Task: estimate the ML-r2SCAN+rVV10 result for a-Al<sub>0.85</sub>Si<sub>0.09</sub>Y<sub>0.06</sub>O<sub>0.45</sub>N<sub>0.73</sub> (remark: a learned potential made the glass).
Answer: Young's modulus 200 GPa

Q: What does ML-r2SCAN meta-GGA give for NiPm<sub>2</sub> (Immm)?
A: The phonon-limited resistivity at 300 K is 86 μΩ cm.

Q: What does ML-r2SCAN+rVV10 with HSE06 band edges give for P4/nmm WO<sub>3</sub>(001) covered by P-31m Li<sub>2</sub>ZrF<sub>6</sub>(10-10)?
A: The valence offset (film less substrate) is -1.71 eV.

Q: What does ML-r2SCAN+rVV10 with HSE06 band edges give for the GeS monolayer/HfSiS interface (remark: this method failed a lab check)?
A: The electron barrier is 1.54 eV.

Task: estimate the ML-HSE06 hybrid DFT result for Mg<sub>15</sub>PdS<sub>16</sub> (Im-3m).
Answer: electronic permittivity 5.40

Task: estimate the ML-r2SCAN meta-GGA result for AuTi<sub>4</sub>N<sub>3</sub> (P6<sub>3</sub>/mmc).
Answer: energy of formation -1.59 eV/atom

Q: What does ML-r2SCAN meta-GGA give for the Be<sub>3</sub>La–a-Al<sub>2</sub>O<sub>3</sub> interface (remark: a learned potential made the glass)?
A: The unrelaxed work of separation is 2.56 J/m².

Q: What does ML-r2SCAN meta-GGA give for S and Se on each other's sites in Mg5Se4S (R3m) (charge: 0)?
A: The energy to exchange two nearby atoms is -0.05 eV.

Q: What does ML-r2SCAN meta-GGA give for a ZrRu<sub>2</sub>/Cd<sub>2</sub>SeTe(001) stack?
A: The interface energy is 0.37 J/m².

Q: What does ML-r2SCAN meta-GGA give for a neutral N vacancy in Li6MgTi2Zr2N8 (R-3m) (N-rich)?
A: The defect formation energy is 3.51 eV.

Task: estimate the ML-r2SCAN+rVV10 result for a-Na<sub>0.6</sub>Al<sub>0.4</sub>O<sub>0.25</sub>N<sub>0.44</sub> (remark: a learned potential made the glass).
Answer: Young's modulus 76 GPa

Q: What does ML-r2SCAN meta-GGA give for the (10-10) surface of BaNiGa (P63/mmc)?
A: The work function is 2.37 eV.

Q: What does ML-r2SCAN meta-GGA give for OsY on amorphous HfO2 with 4.5 O/nm² between them (remark: a learned potential made the glass; this method failed a lab check)?
A: The effective work function is 3.42 eV.

Q: What does ML-r2SCAN meta-GGA give for Ti<sub>2</sub>Cu<sub>3</sub>Sn<sub>3</sub>Mo<sub>12</sub>Ir<sub>3</sub> (R-3m)?
A: The plasma frequency is 2.92 eV.

Task: estimate the ML model of a dielectric-dependent hybrid + spin-orbit coupling result for NaNbO<sub>3</sub>/La<sub>0.5</sub>Bi<sub>0.5</sub>AlO<sub>3</sub>, pseudomorphic on GdScO<sub>3</sub>(001) (remark: this method failed a lab check).
Answer: hole barrier from the first layer into the second -0.06 eV

Task: estimate the ML-HSE06 hybrid DFT result for BeInPPo (R3m).
Answer: predicted band gap 0.70 eV

Task: estimate the ML-r2SCAN+rVV10 with HSE06 band edges result for Li replacing Ca (Li<sub>Ca</sub>) in Ca<sub>6</sub>Bi<sub>2</sub>IrP (P2<sub>1</sub>/c) (remark: further charges may be stable).
Answer: transition level above valence band (0/-1) 0.11 eV

Task: estimate the ML-r2SCAN+U result for Sr<sub>2</sub>MoO<sub>4</sub> (P2<sub>1</sub>/c).
Answer: shear modulus 51 GPa

Task: estimate the ML-r2SCAN+U+rVV10 result for MoOCl3 (P-421m).
Answer: static permittivity 6.47

Task: estimate the ML-r2SCAN meta-GGA result for a (110)-oriented BaAl<sub>2</sub>Ge<sub>2</sub> surface (I4/mmm).
Answer: work function 3.43 eV

Q: What does ML-r2SCAN+rVV10 give for a (211)-oriented NaAgSe<sub>2</sub> surface (P4/mbm)?
A: The ionization energy is 4.95 eV.

Q: What does ML-r2SCAN+U give for MgV<sub>2</sub>O<sub>2</sub>(BO<sub>3</sub>) (Pbam)?
A: The predicted band gap is 0.42 eV.

Task: estimate the ML-r2SCAN meta-GGA result for crystalline Os3YN4 on amorphous HfO2 with 7 O/nm² between them (remark: a learned potential made the glass).
Answer: unrelaxed work of separation 3.57 J/m²

Task: estimate the ML-r2SCAN+rVV10 result for ErCl<sub>3</sub> (erbium trichloride) (C2/m).
Answer: bulk modulus 12.2 GPa